Surrogate-model predictions

- Pnma SrZnO2(001) deposited on R-3m Sr3V2O8(0001): estimated r2SCAN+rVV10 work of separation 1.15 J/m²
- I-42d CdSnP2(101) on P-4m2 AlInAs2(100) [zincblende (110)]: estimated r2SCAN+rVV10 work of separation 0.97 J/m²
- Fm-3m K2Se(110) deposited on P31c Si3N4(10-10): estimated r2SCAN+rVV10 work of separation 1.95 J/m²
- Im-3m Mo(100) deposited on I-4 ZnIn2Te4(100): estimated r2SCAN+rVV10 (remark: this method failed a lab check: work of separation) work of separation 2.03 J/m²